Estimates for ideal, clean interfaces

I4/mcm Ta2Ni(110) on P63/mmc AuSn(10-11) / ML-estimated r²SCAN+rVV10 / W_sep: 3.59 J/m2
film of CuAu(110) on Sb2TeSe2(0001) / ML-estimated r²SCAN+rVV10 (remark: this method failed a lab check: work of separation) / W_sep: 0.95 J/m2